Surrogate-model predictions

crystal & system & method & remark & +2/+1 thermodynamic level below the CBM [eV] \\
\hline
4H-SiC & Au_C-Hf_Si complex & ML-predicted HSE06 & shallow levels aren't counted & 2.97 \\